compound & symmetry & method & rms Fermi velocity [×10⁵ m/s] \\
\hline
monoclinic Pt8Ti2W & C2/m, monoclinic & ML-r2SCAN meta-GGA & 2.7 \\